Neural-network predictions for possibly hypothetical materials (not first-principles results):

[ML-r2SCAN+rVV10] melt-quenched amorphous Hf0.63Zr0.2Ge0.11Ti0.06Ox (remark: a learned potential made the glass): mass density (ρ) = 7.8 g/cm³
[ML-r2SCAN+rVV10] amorphous Zr52Ti48 oxide (remark: a learned potential made the glass): mass density (ρ) = 4.8 g/cm³
[ML-r2SCAN+rVV10] amorphous Ta92Hf6Si2 oxide (remark: a learned potential made the glass): mass density (ρ) = 7.5 g/cm³
[ML-r2SCAN+rVV10] amorphous Zn51B31Si18 oxide (remark: a learned potential made the glass): mass density (ρ) = 3.8 g/cm³